Within ML-r²SCAN+rVV10 with HSE06 band edges, Pnnm NiSb2(010) on Fm-3m LiCl(100), fit 2 (remark: this method failed a lab check) is found to have an electron barrier of 4.5 eV.
P-31m Ta2N(10-10) on Cmc21 K2Se3(110) was studied in ML-r²SCAN+rVV10 with HSE06 band edges (remark: this method failed a lab check), where its electron barrier equals 0.8 eV.
a Ru(10-10)/HfS2(0001) Schottky contact was studied in ML-r²SCAN+rVV10 with HSE06 band edges (remark: this method failed a lab check), where its electron barrier equals 0.3 eV.
a LaZn5(0001)/trigonal La2O3(0001) Schottky contact was studied in ML-r²SCAN+rVV10 with HSE06 band edges (remark: this method failed a lab check), where its electron barrier equals 1.7 eV.